Machine-learning estimates, not calculations

Substitutional Sc on the Ga site with interstitial N as its nearest neighbour in wurtzite GaN was studied in ML-predicted HSE06 (remark: shallow levels aren't counted), where its (+1/0) level measured from the valence band maximum equals 1.69 eV.

O substituting for N paired with a Sc_Si substitution in beta-Si3N4 was studied in estimated HSE06 (remark: shallow levels aren't counted), where its transition level above valence band (0/-2) equals 4.72 eV.

Within surrogate HSE06, the Li interstitial in the first coordination shell of N on the O sublattice in rutile GeO2 is found to have a E_B (neutral) of 2.21 eV.

Within ML-predicted HSE06, a complex of Mg substituting for In and interstitial Na at nearest-neighbour separation in bixbyite In2O3 is found to have a neutral complex dissociation energy of 2.49 eV.

Within surrogate HSE06, the 1NN complex of the Si-on-Hf substitution with the Fe_i defect in monoclinic HfO2 is found to have a complex binding energy with E_F at the conduction band's bottom of 0.74 eV.

Within ML-predicted HSE06, the In_Zr-Mo_Zr complex in m-ZrO2 (remark: shallow levels aren't counted) is found to have a transition level above valence band (0/-1) of 3.48 eV.

The 1NN complex of the Fe_i defect with the Mg-on-Al substitution in wurtzite AlN was studied in ML-predicted HSE06 (remark: shallow levels aren't counted), where its E(+1/0) − E_VBM equals 1.83 eV.

Within ML-estimated HSE06, the first-neighbour pair formed by interstitial Cu and a single Fe interstitial in α-quartz SiO2 (remark: shallow levels aren't counted) is found to have a thermodynamic +2/+1 level above the valence band of 2.98 eV.

The S_Ge-Zn_Ge pair in germanium was studied in ML-predicted HSE06, where its binding energy with the Fermi level at the conduction band's bottom equals 0.97 eV.

C on S's site next to F on S's site in bulk 2H-WS2 was studied in ML-predicted HSE06, where its equilibrium binding energy at mid-gap equals 0.94 eV.

Substitutional C on the Ti site adjacent to one Mg atom in place of a host Ti atom in rutile TiO2 (space group P42/mnm) was studied in ML-predicted HSE06, where its binding energy, neutral complex from neutral partners equals 0.91 eV.

Within ML-estimated HSE06, the Re_Zn-Sn_In pair in InGaZnO4 (space group P2/m) (an ordered alloy) is found to have a binding energy (positive if they attract) (Fermi level at the conduction band's bottom) of -0.34 eV.

Within ML-predicted r2SCAN, C on the O site paired with a O vacancy, q = +2 in α-Al2O3 is found to have a migration energy of 2.65 eV.

Within ML-predicted HSE06, a complex of Ge replacing a Mo atom and Ni substituting for Mo in 2H-MoS2 (space group P63/mmc) is found to have a binding energy (positive if they attract) (Ge_Mo(-1) + Ni_Mo(-1) → Ge_Mo–Ni_Mo(-2)) of 0.05 eV.

Within ML-estimated HSE06, a Fe_i interstitial beside W replacing an In atom in CuAu-I ordered InGaAs2 (an ordered alloy) is found to have a complex binding energy, W_In(+1) + Fe_i(0) → W_In–Fe_i(+1) of 0.27 eV.

Within ML-predicted HSE06, the 0 state of Ni_i in SiGe (space group F-43m) (ordered zinc-blende) is found to have a migration barrier of 0.5 eV.

W_int carrying total charge +2 in rutile SnO2 was studied in ML-predicted HSE06, where its migration barrier equals 1.45 eV.

The Sn_Si-V_Si pair in charge state 0 in SiC (3C) was studied in ML-estimated r2SCAN, where its migration barrier equals 5.53 eV.

Within ML-HSE06, a nearest-neighbor pair of a sodium interstitial and the oxygen vacancy in orthorhombic Si2N2O (remark: shallow levels aren't counted) is found to have a distance of the +1/0 level below the conduction band of 2.51 eV.

Within ML-HSE06, Si occupying one Zn site in the first coordination shell of one C atom in an interstitial position in zinc-blende ZnS (space group F-43m) (remark: shallow levels aren't counted) is found to have a transition level above valence band (+1/0) of 1.63 eV.

Al on C's site next to interstitial Cu in diamond was studied in estimated HSE06 (remark: shallow levels aren't counted), where its depth of the +1/0 level below the CBM equals 4.94 eV.

A complex of substitutional As on the Si sublattice and Ti substituting for Hf in hafnon, HfSiO4 was studied in ML-predicted HSE06, where its binding energy (positive if they attract) (As_Si(+1) + Ti_Hf(0) → As_Si–Ti_Hf(+1)) equals 0.11 eV.

Within surrogate HSE, vanadium in an interstitial position neighboring niobium substituting for indium in ZB indium phosphide is found to have an E_bind for Fermi level at the conduction band minimum (positive means attraction) of 0.81 eV.

Within ML-estimated HSE06, the Si_Ga-Fe_i pair in zinc-blende GaAs (space group F-43m) is found to have a binding energy evaluated at the valence band's top of -0.33 eV.

Within ML-predicted HSE06, the As_O-Be_Sr complex in antiferrodistortive SrTiO3 (remark: shallow levels aren't counted) is found to have a transition level above valence band (+5/+3) of 1.59 eV.

Within ML-predicted HSE06, C substituting for P beside Be substituting for Ga in zinc-blende GaP is found to have a binding energy evaluated at mid-gap of -0.64 eV.

The H interstitial paired with the Ca-on-Al substitution at nearest-neighbour distance in zinc-blende AlAs (space group F-43m) was studied in ML-predicted HSE06 (remark: shallow levels aren't counted), where its 0/-2 charge-state transition energy above the VBM equals 1.65 eV.

Substitutional Li on the Zr site and the Co interstitial on neighbouring sites in Hf0.5Zr0.5O2 in hafnia's polar orthorhombic form, with Hf and Zr in alternate (001) planes was studied in ML-estimated HSE06, where its binding energy (positive if they attract) (between neutral defects) equals 6.83 eV.

Within estimated HSE06, the C-on-O substitution directly beside F substituting for O in cubic Sc2O3 (space group Ia-3) (remark: shallow levels aren't counted) is found to have a +5/+3 thermodynamic level (from VBM) of 2.5 eV.

Interstitial Zn next to Ga occupying one Zn site in wurtzite ZnO (space group P63mc) was studied in surrogate HSE06, where its binding energy of the neutral pair equals -0.55 eV.

The first-neighbour pair formed by the Li_i defect and Hf on the La sublattice in hexagonal La2O3 was studied in ML-HSE06, where its pair binding energy at total charge +2 equals 0.28 eV.

Within surrogate HSE06, C on N's site next to Sn on B's site in cubic BN (remark: shallow levels aren't counted) is found to have a thermodynamic +1/0 level above the valence band of 0.58 eV.